# Machine-learning estimates for known or invented materials (not calculations)

Formula; Symmetry; Case; Method; Remark; Result
Sr₂Ca₃Ga₂Sn₃S₁₄(110); No. 33; -; ML-r²SCAN; -; ionization potential 5.74 eV
ordered CoTe₀.₅Se₀.₅; No. 160; -; ML-r2SCAN+rVV10; -; mean electron mass 1.52 electron masses
CrCo₂Ni₉; No. 123; -; ML-r²SCAN; -; energy of formation 0.03 eV per atom
interface of AlP₀.₃₇₅As₀.₆₂₅ with Ge₀.₅Si₀.₅ on InP(001); -; -; ML-HSE06 + SOC; this method failed a lab check; electron barrier from the first layer into the second -0.24 eV
interface of Cd₀.₁₂₅Zn₀.₈₇₅Se with Zn₀.₈₇₅Hg₀.₁₂₅Se on GaAs(001); -; -; ML-HSE06 + SOC; this method failed a lab check; hole barrier from the first layer into the second -0.11 eV
NdNi2Sn2; P4/nmm; -; ML-r²SCAN; 4f levels left out; predicted band gap 0.00 eV
Ba₂CuZn; No. 194; -; ML-r²SCAN; -; resistivity at 300 K 52 μΩ cm
Cr(110)/α-MoB-type MoB(112); -; -; ML-r2SCAN+rVV10; this method failed a lab check; work of separation 4.48 J/m²
Tm2Mg12P7; P-6; neutral Tm vacancy, Tm-rich; ML-r²SCAN; -; defect formation energy 1.56 eV
TiMo₁₁B₈C₄; No. 65; -; ML-r²SCAN; -; bulk modulus 326 GPa
a-Ge₃₄Sb₁₆Te₃₉Se₁₁ (at.%); -; -; ML-r2SCAN+rVV10; a learned potential made the glass; Young's modulus 26.4 GPa
BaGaBSe₄; No. 82; -; ML-r2SCAN+rVV10; -; mean lattice thermal conductivity with one isotope of each element at 300 K by the Boltzmann equation in r2SCAN 1.47 W/(m K)
MgIn₂Sb₂Te; No. 36; Na in an interstitial position; an ML model of the study of a defect (r2SCAN+rVV10, against HSE06's band edges); further charges may be stable; defect's formation energy in mid-gap, under the growth that favours it 0.35 eV
Ca₂MnB₁₀; No. 55; -; ML-r²SCAN; -; shear modulus 126 GPa
Cu(111) (Fm3̄m)/CaCd₂P₂(101̄1) (P3̄m1) contact; -; -; ML-r2SCAN+rVV10 with HSE06 band edges; this method failed a lab check; electron barrier 0.67 eV
KLi₂Zn₃AuO₆; No. 6; -; ML-r²SCAN; without LO-TO splitting; top optical phonon 650 cm⁻¹